| Crystal | Space group | Functional | Result |
|---|---|---|---|
| orthorhombic RbSnF3 | Pnma, no. 62 | ML-r²SCAN | largest frequency gap in the phonon band structure 40 1/cm |
| cubic Fr2NaAcCl6 | Fm-3m, no. 225 | ML-r2SCAN+rVV10 | density ρ 4.40 g/cm3 |
| tetragonal Sr2RuO5 | I4mm, no. 107 | ML-r²SCAN | elastic constant C12 42 GPa |
| tetragonal Cd4SrSn5O15 | P4/mmm, no. 123 | ML-r²SCAN | birefringence Δn 0.004 |